Estimated by a model fitted to DFT

crystal	method	remark	interfacial work of separation [J/m^2]
hexagonal Mg (0001)/orthorhombic Rb2PtS2 (011) interface	surrogate r2SCAN+rVV10	this method failed a lab check: work of separation	0.35
C2/m NbSb2(001) on P63/mmc PtSn(10-10)	surrogate r2SCAN+rVV10	-	2
Fm-3m Pb(100) on R-3m MgCN2(01-12)	surrogate r2SCAN+rVV10	this method failed a lab check: work of separation	0.34
ZnF2 (100) covered by Ni (111)	surrogate r2SCAN+rVV10	this method has passed no lab check, and failed one on pairs that react	0.68